Nominal ML-estimated bandgap of Mn2O8V2Zn: 1.4 electron volts
Nominal ML-estimated bandgap of Na3TbTe3: 2.0 electron volts
Nominal ML-estimated lattice constant c of K6Li2O6Pt (P-3): 6.79 Å
Nominal ML-estimated bandgap of Cd3Cl21LaTl12: 3.7 electron volts
Nominal ML-estimated bandgap of HgAg0.4Li1.6GeTe4: 0.42 electron volts
Nominal ML-estimated Debye temperature of Tb1.66Ca0.34CoO4 (space group Cmce): 487 K
Nominal ML-estimated room-temperature resistivity of Lu0.94Tm0.06: 129 μΩ cm
Nominal ML-estimated hardness of MnS1.9Se0.1: 4.11 gigapascals